# Output of a DFT surrogate for real and hypothetical materials

1. Na3GaSiO5 [Pna21], (110) surface: ML-r2SCAN meta-GGA VBM depth below vacuum 4.40 eV
2. Ni₄B₃/GaN(0001) metal-semiconductor junction: ML-r2SCAN meta-GGA areal energy density of the interface 1.76 J/m²
3. Sc₃Zn₉Mo₂Pt₁₆ [P-6m2]: ML-r2SCAN meta-GGA G-modulus 72 GPa
4. a-SiO₂/a-HfO₂ (oxide layer: 50% Ca + 50% Na): ML-r2SCAN meta-GGA (remark: a learned potential made the glass; this method failed a lab check; the HfO2 is largely crystalline) gate threshold voltage shift -1.264 V
5. Pb3(BO3)2 [R-3]: ML-r2SCAN meta-GGA average linear thermal expansion coefficient at room temperature 11.7 10⁻⁶/K
6. Y₃Fe₄PdRh₆ [I4/mmm]: ML-r2SCAN meta-GGA unscreened plasma frequency 3.22 eV
7. La(111)/Re-terminated ReB₂(0001): ML-r²SCAN+rVV10 (remark: this method failed a lab check) work of interfacial separation per unit area 3.15 J/m²
8. C2/m CuAl(001) on Fm-3m Fe3Al(100): ML-r²SCAN+rVV10 (remark: this method failed a lab check) interface separation energy 4.10 J/m²
9. SiAs (2L): ML-r²SCAN+rVV10 (remark: this method failed a lab check) separation work 0.257 J/m²
10. bilayer LiNbCl6: ML-r²SCAN+rVV10 (remark: this method failed a lab check) separation work 0.215 J/m²
11. Sr₂TlBr₄Cl [Pnma]: ML-HSE06 hybrid DFT predicted Eg 4.96 eV
12. Y₃Si₂(110) [P4/mbm]: ML-r2SCAN meta-GGA surface energy σ 1.38 J/m²
13. Sm3AlS6 [Pnnm], (110) surface: ML-r2SCAN meta-GGA surface energy σ 0.75 J/m²
14. K3InNiF9 [P1]: ML-r2SCAN meta-GGA high-frequency relative permittivity 2.40
15. MgGaAlO4 [P4122], Ga on O's site: an ML model of the study of a defect (r²SCAN, against HSE06's band edges, with one trapped carrier's self-interaction removed) (remark: further charges may be stable) defect formation energy at mid-gap under the most favorable growth conditions 4.40 eV
16. Ca₅La₄MnSO₁₅ [P3₁21]: ML-r2SCAN meta-GGA predicted Eg 2.61 eV